Estimates for ideal, clean interfaces

We ran surrogate r²SCAN+rVV10 on the cubic ZrN(100)/half-Heusler LiZnN(100) interface (remark: this method failed a lab check: work of separation) and found that its work per unit area to separate the interface into two free surfaces is 1.54 J m⁻².

When I4/mmm Pt2Si(101) on P6/mmm SrPd5(10-10) is calculated with surrogate r²SCAN+rVV10, the work per unit area to separate the interface into two free surfaces is 3.14 J m⁻².

When R3m NiS(02-21) on P-4m2 Si3Ge(112) [diamond structure (110)] is calculated with surrogate r²SCAN+rVV10 (remark: this method failed a lab check: work of separation), the work per unit area to separate the interface into two free surfaces is 1.95 J m⁻².

We ran surrogate r²SCAN+rVV10 on P-4m2 AlInP2(001) [zincblende (100)] on Fm-3m Li2Te(111) and found that its work per unit area to separate the interface into two free surfaces is 0.79 J m⁻².

When the orthorhombic Ag₃Sn(100)/trigonal ZrTe₂(0001) interface is calculated with surrogate r²SCAN+rVV10, the work per unit area to separate the interface into two free surfaces is 0.6 J m⁻².

When the cubic SrPd₂(100)/orthorhombic Li₂PdO₂(001) interface is calculated with surrogate r²SCAN+rVV10 (remark: this method failed a lab check: work of separation), the work per unit area to separate the interface into two free surfaces is 1.1 J m⁻².

We ran surrogate r²SCAN+rVV10 on the cubic Ho₂O₃(110)/rhombohedral LaAlO₃(101̄4) interface and found that its work per unit area to separate the interface into two free surfaces is 1.91 J m⁻².

When the cubic CoAl(110)/orthorhombic InGaN₂(100) [wurtzite (11-20)] interface is calculated with surrogate r²SCAN+rVV10 (remark: this method failed a lab check: work of separation), the work per unit area to separate the interface into two free surfaces is 2.27 J m⁻².